These calculated values have been blurred a little, so none is exact

approximate HSE predicts that Hf migration by the interstitial mechanism in AlN (space group P63mc) (wurtzite, charge +2) has an Em in the (0 0 1) plane of 2.75 eV.
approximate r²SCAN predicts that Hf migration by the vacancy mechanism in BAs (space group F-43m) (zinc-blende, on B's site, paired with a vacancy of B, charge -2) (remark: In r2SCAN the search met a form with two or more host atoms on other elements' sites, 1.5 eV under the path's top; In r2SCAN, at the lowest form, the triplet lies only +0.37 eV from the closed shell before it relaxes, and it has a path only in the smaller cell) has a 3D migration barrier of 2.86 eV.